Estimated by a model fitted to DFT

At the estimated HSE level, Li at the Ge position paired with Li at an interstitial site (Li_Ge–Li_i) in alpha-quartz GeO2 (remark: shallow levels aren't counted) shows a charge-state transition level (+1/0) referenced to the VBM of 0.97 eV.

According to estimated HSE, Sc at the Mo position paired with Ta at the Mo position (Sc_Mo–Ta_Mo) in molybdenite (MoS2) (P6_3/mmc) has a binding energy of the complex (positive = bound) for Sc_Mo⁻² + Ta_Mo⁻¹ -> (Sc_Mo-Ta_Mo)⁻³ of -0.93 eV.